{"formula": "Tl2S2", "sg": "P63/mmc", "xc": "ML-HSE06", "high-frequency dielectric constant": 7.76}
{"formula": "Hf3GeN4O2", "sg": "C2/m", "xc": "ML-HSE06", "ΔHf [eV atom⁻¹]": -1.85}
{"formula": "MnSiO3(010)", "sg": "P-1", "xc": "ML-r2SCAN", "surface energy [J m-2]": 0.76}
{"formula": "YPt2 in contact with c-BN(110)", "xc": "ML-r2SCAN with HSE06 band edges", "remark": "this method failed a lab check", "n-SBH [eV]": 2.53}
{"formula": "Al4SnGeS2", "sg": "I-42m", "xc": "ML-r2SCAN+rVV10", "G-modulus [GPa]": 33.2}
{"formula": "URu2Si2", "sg": "I4/mmm", "case": "(001) surface", "xc": "ML-r2SCAN", "electron work function [eV]": 2.70}
{"formula": "Nb6TiAs(111)", "sg": "Pm-3", "xc": "ML-r2SCAN", "electron work function [eV]": 3.65}
{"formula": "Ca(BH4)2(111)", "sg": "Fddd", "case": "from the bulk band edges", "xc": "ML-r2SCAN", "VBM depth below vacuum [eV]": 7.83}
{"formula": "Sr2F", "sg": "P-3m1", "case": "Sr_F + F_Sr antisite pair, charge: 0", "xc": "ML-r2SCAN", "formation energy of a close antisite pair [eV]": 3.44}
{"formula": "Na2AlCr3Ag2O8", "sg": "P-1", "case": "(010) surface, from the bulk band edges", "xc": "ML-HSE06", "VBM depth below vacuum [eV]": 4.80}
{"formula": "Ba2MgPt3Ge4", "sg": "P-4m2", "xc": "ML-r2SCAN", "ΔHf [eV atom⁻¹]": -0.75}
{"formula": "ZrHfBa(001)", "sg": "I4/mmm", "xc": "ML-r2SCAN", "electron work function [eV]": 2.30}
{"formula": "amorphous In38Mg32Sn30 oxide", "xc": "ML-r2SCAN", "remark": "a learned potential made the glass", "static dielectric constant": 14.3}
{"formula": "film of BaO(100) on Ba3GeO(010)", "xc": "ML-r2SCAN+rVV10 with HSE06 band edges", "Ev(BaO) - Ev(Ba3GeO) [eV]": -2.67}
{"formula": "Mn11Si5(11-20)", "sg": "P-3m1", "xc": "ML-r2SCAN", "surface energy [J m-2]": 1.73}
{"formula": "amorphous Fe59Zr25Hf16", "xc": "ML-r2SCAN", "remark": "a learned potential made the glass", "energy of formation from the elements [eV atom⁻¹]": 0.03}
{"formula": "1L SnS/AuAl2(111) interface", "xc": "ML-r2SCAN+rVV10 with HSE06 band edges", "remark": "this method failed a lab check", "n-SBH [eV]": 0.85}
{"formula": "Ho2MgGe2", "sg": "P4/mbm", "xc": "ML-r2SCAN", "G-modulus [GPa]": 63}
{"formula": "non-crystalline 61TiO2·39TeO2", "xc": "ML-r2SCAN+rVV10", "remark": "a learned potential made the glass", "material density [g/cm³]": 4.60}
{"formula": "non-crystalline Ga11Ge12Se16S61", "xc": "ML-r2SCAN+D3", "remark": "a learned potential made the glass", "form. energy [eV atom⁻¹]": -0.21}
{"formula": "non-crystalline Ta0.47Si0.45Mg0.08O1.789N0.244", "xc": "ML-HSE06", "remark": "a learned potential made the glass", "estimated Eg including tail states [eV]": 3.98}
{"formula": "PtTi/a-HfSiO4 stack", "xc": "ML-r2SCAN", "remark": "a learned potential made the glass", "unrelaxed work of separation [J m-2]": 2.17}
{"formula": "largely disordered Pb3Ti/a-Al2O3 stack", "xc": "ML-r2SCAN", "remark": "a learned potential made the glass; this method failed a lab check", "WF_eff [eV]": 3.91}
{"formula": "C11H9BrO4", "sg": "P21", "xc": "ML-r2SCAN+rVV10", "average electron effective mass [m0]": 7.6}
{"formula": "Pb(111) in contact with litharge-type PbO(001)", "xc": "ML-r2SCAN+rVV10 with HSE06 band edges", "n-SBH [eV]": 0.85}
{"formula": "BiSOF7", "sg": "P-1", "xc": "ML-HSEsol", "estimated band-gap energy [eV]": 6.63}
{"formula": "P4/mmm TiAlN2(001) [rock salt (100)] on Cm B4C(010)", "xc": "ML-r2SCAN+rVV10 with HSE06 band edges", "remark": "this method failed a lab check", "n-SBH [eV]": 2.28}
{"formula": "Bi(01-12)/SnTe(111) stack", "xc": "ML-r2SCAN+rVV10", "remark": "this method failed a lab check", "work of separation W_sep [J m-2]": 0.45}
{"formula": "SiTeSe", "sg": "C2/c", "case": "(111) surface", "xc": "ML-RPBE", "ΔE_N (RPBE) [eV]": 1.15}
{"formula": "KTlHg2Cl6", "sg": "C2/c", "xc": "ML-r2SCAN+rVV10", "average electron effective mass [m0]": 1.03}
{"formula": "Fe4Rh3H", "sg": "P-3m1", "xc": "ML-r2SCAN", "bulk modulus B0 [GPa]": 199}
{"formula": "Rh", "sg": "P63/mmc", "case": "dilute Cr dopant", "xc": "ML-r2SCAN", "impurity solution energy relative to its pure element [eV]": -0.53}